Surrogate-model predictions

With ML-estimated r2SCAN+rVV10, we obtain for cerium(111)/molybdenum diboride (10−14) (rhombohedral molybdenum diboride type) (remark: this method has passed no lab check, and failed one on pairs that react) a work of separation (WoS) of 3.51 J/m².

With ML-estimated r2SCAN+rVV10, we obtain for a tetragonal molybdenum disilicide (001)/α-ThSiO4(100) stack (remark: this method failed a lab check: work of separation) a work of interfacial separation of 1.63 J/m².

Calculations on a tetragonal titanium trialuminide (112)/rhombohedral Sr3P2O8(01-12) stack with ML-estimated r2SCAN+rVV10 (remark: this method failed a lab check: work of separation) yield a work of interfacial separation of 0.82 J/m².

Calculations on a MAX-phase Ti2GaN(0001)/cubic aluminum antimonide (111)A stack with ML-estimated r2SCAN+rVV10 (remark: this method failed a lab check: work of separation) yield a work of interfacial separation of 3.06 J/m².